* KGdS2 [R-3m, #166]: ML-r2SCAN+rVV10 d ln μ/d ln V of the magnetic moment μ 0.01
* La8Pt2Ir [P-31m, #162]: ML-r²SCAN d ln μ/d ln V of the magnetic moment μ 1.09
* Fe3Pd20B6 [Fm-3m, #225]: ML-r²SCAN d ln μ/d ln V of the magnetic moment μ 0.21
* FeGa2Al [I4/mmm]: ML-r²SCAN d ln μ/d ln V of the magnetic moment μ 2.84
* YNbIrO5 [Pmma, #51]: ML-r²SCAN d ln μ/d ln V of the magnetic moment μ 0.84
* VOTe [Pmmn, #59]: ML-r2SCAN+rVV10 d ln μ/d ln V of the magnetic moment μ 0.28
* Na3Mo3WAuO14 [P1, #1]: ML-r2SCAN+U d ln μ/d ln V of the magnetic moment μ 0.03
* CaMnGe [P4/nmm]: ML-r2SCAN+rVV10 d ln μ/d ln V of the magnetic moment μ 0.38
* BaSr3Ir2 [C2/m, #12]: ML-r2SCAN+rVV10 d ln μ/d ln V of the magnetic moment μ -0.28
* ScMgRu4 [F-43m, #216]: ML-r²SCAN d ln μ/d ln V of the magnetic moment μ 4.75
* Ta2CuFe [Fm-3m]: ML-r²SCAN d ln μ/d ln V of the magnetic moment μ 2.45
* BaBeCr2B4O12 [C2/m]: ML-r2SCAN+U d ln μ/d ln V of the magnetic moment μ 0.52